Surrogate-model predictions for real and hypothetical materials

crystal, space group, functional, plasma frequency [eV]
Cu2GeIn, Pmmn, ML-r2SCAN, 6.97